amorphous (SiO2)0.675(Al2O3)0.298(Ta2O5)0.026 | ML-DFT (r2SCAN) (remark: a learned potential made the glass) | estimated bandgap with tail states: 4.37 eV
tetragonal Au1 Ge8 In5 (P-42m, tetragonal) | ML-hybrid DFT (HSE06) | estimated bandgap: 0.00 eV